Estimates, from a fitted model

Columns: ML-estimated dielectric constant; ML-estimated formation enthalpy [eV/atom]
K2TeCl4 is 7.2 -1.51
Pt3ZrO8 is 14.2 -1.40
La7CoP2O17 is 15.5 -3.41
YbTiNbO6 is 27.2 -3.36
PbTi0.06Sn0.94O3 (space group P4mm, #99) is 107 -1.68
AgCd3AlSc6S14 is 13.9 -1.62
Pb3AgCl13 is 9.8 -0.73
Nb2NiS6 is 22.6 -0.92
MgNa3C2S6Cl (space group Fd-3, #203) is 7.2 -0.92
Pd0.25Zr0.1875Ti0.0625Hf0.25Sn0.25O2 is 20.3 -2.48
Ge2CoSi2O7 is 7.7 -2.23
SrCo0.95Rh0.05O2.5 is 13.0 -2.14
SmFe5Ge2O11 is 12.6 -2.02
CoEuO3 is 19.8 -2.42
BaHf0.15Ti0.85O3 is 159 -3.47
V4CaNa2S12 (space group P4/nbm, #125) is 10.3 -1.08